SrGa4Ag2Pd2Au in P4/mmm by ML-r2SCAN → plasma frequency 5.9 eV
monoclinic In2GaTe3 in C2/m, no. 12 by ML-r2SCAN+rVV10 → average electron effective mass 0.3 m0
cubic lanthanum in Fm-3m, no. 225, Ta as a dilute alloying solute by ML-r2SCAN → enthalpy of solution from the pure element 1.5 eV
BaAu2P4(001) (Fddd)/SiO2(10-10) (P3221) interface by ML-r2SCAN+rVV10 (remark: this method failed a lab check) → work of separation (WoS) 1.9 J m-2
orthorhombic MnCoBiO5 in Pbam, no. 55 by ML-r2SCAN+U+rVV10 → bulk modulus B 174 GPa
orthorhombic VAg3Te2S2 in Cmm2, no. 35 by ML-r2SCAN → formation energy -0.4 eV per atom
C-B glass (15 at.% B, balance C, 3.084 g/cm3) by ML-r2SCAN+rVV10 (remark: a learned potential made the glass) → Young's modulus E 672 GPa
tetragonal Bi3InTa7Te2Se3 in I-42m, no. 121 by ML-r2SCAN → formation energy -0.3 eV per atom
Na(110)/YVO4(110) interface by ML-r2SCAN+rVV10 (remark: this method failed a lab check) → interfacial cleavage energy 0.8 J m-2
TiAl(101)/B2O3(01−11) interface by ML-r2SCAN+rVV10 (remark: this method failed a lab check) → interfacial cleavage energy 0.6 J m-2
Mo(110)/α-silicon nitride-type Si3N4(10−10) interface by ML-r2SCAN+rVV10 with HSE06 band edges → electron barrier height 3.6 eV
zinc germanium phosphorus oxide glass (Ge/(Zn+Ge+P) = 0.31, P/(Zn+Ge+P) = 0.13) by ML-r2SCAN+rVV10 (remark: a learned potential made the glass) → Young's modulus E 75 GPa